Note: every value here is a machine-learned estimate of the named method's result; none was calculated or measured. Some random noise has been added.

This section concerns a nearest-neighbor Cl_i–O_i pair in 2H-molybdenum disulphide, whose association energy (energy cost of separating the pair) for neutral defects in ML-estimated hybrid DFT (HSE06) is 0.7 eV.
For reference, the ML-estimated hybrid DFT (HSE06) association energy for neutral defects (energy released on pairing) for a ruthenium–sulfur defect pair (Ru_Ti–S_O) in anatase titanium(IV) oxide (I41/amd) is 1.4 eV.
Method: ML-estimated DFT (r2SCAN); property: interfacial segregation energy (energy at the preferred interface site, taking the semiconductor interior as zero); structure: Sc3Si5 on Si(001) with a substitutional aluminum atom at the interface (remark: an idealized interface); value: about -1.2 eV.
As for Ni3Ge on Ge(110) with carbon substituting for Ge at the interface (remark: an idealized interface), the dopant segregation energy with ML-estimated DFT (r2SCAN) comes out at about -0.72 eV.
The ML-estimated hybrid DFT (HSE06) value of the binding energy (positive if they attract) (between neutral defects) for interstitial Mo next to interstitial Zr in 2H-WS2 (P63/mmc) is 1.10 eV.
Checked the ML-estimated r²SCAN+rVV10 relaxed work of adhesion for Cu(001) on VN(110) with 2/3 ML of zirconium where the two meet (remark: this method has passed no lab check, and failed one on pairs that react) and got 4.2 J/m^2.
The ML-estimated DFT (r2SCAN) interfacial work of separation for W(110) on HfN(110) with 2.3 atoms of carbon per square nanometre trapped beneath the film (remark: not checked against measurements) is 3.5 J/m^2.
The ML-estimated DFT (r2SCAN) data give the segregation energy (final minus initial energy as the dopant leaves the semiconductor interior for the best interface site) for palladium at an interstitial site at the Ge(110) face beneath a layer of Zr5Si3 (remark: an idealized interface) as -1.91 eV.
Applied to As on Si's site next to interstitial Ag in zinc-blende SiGe (F-43m, an ordered alloy), ML-estimated hybrid DFT (HSE06) gives the binding energy (positive if they attract) (between neutral defects) as about -0.1 eV.
The entry for N on S's site next to interstitial B in 2H-MoS2 (P63/mmc) records the ML-estimated hybrid DFT (HSE06) pair binding energy (neutral defects, > 0 is attractive) as 2.45 eV.
Note that the ML-estimated DFT (r2SCAN) energy of segregation (dopant at the optimal interface site minus dopant in the semiconductor) for interstitial hafnium in the interfacial region of V3Ge/Si(110) (remark: an idealized interface) is -3.0 eV.
The ML-estimated hybrid DFT (HSE06) binding energy of the added interstitial for the BV cluster in diamond-cubic germanium with the Al_i defect attached (remark: all defects neutral) is 6.4 eV.
According to ML-estimated hybrid DFT (HSE06), the interstitial binding energy (relative to the existing neutral cluster and a distant neutral interstitial, positive if bound) for interstitial hafnium attached to the vacancy-dopant cluster In3V in silicon-I equals 1.8 eV.
This section concerns an interstitial chromium atom where Y (hcp) meets Si(111) (remark: an idealized interface), whose dopant segregation energy (positive if the dopant prefers the semiconductor interior to every interface site) in ML-estimated DFT (r2SCAN) is -0.78 eV.
As for a film of Ni(111) on IrO2(110) with 7.5 sulfur atoms per square nanometre at the interface (remark: not checked against measurements), the work of separation after relaxation with ML-estimated DFT (r2SCAN) comes out at 1.0 J/m^2.
The ML-estimated hybrid DFT (HSE06) functional places the binding energy E_b (neutral defects, energy cost of separating the pair) for an As-for-C substitution paired with the O interstitial in 3C-silicon carbide at 1.45 eV.
With the ML-estimated hybrid DFT (HSE06) functional, the binding energy (positive if they attract) (between neutral defects) for the P-Co pair (P(Si)–Co(Si)) in zinc-blende Si₀.₅Ge₀.₅ (F-43m, an ordered alloy) works out to 1.60 eV.
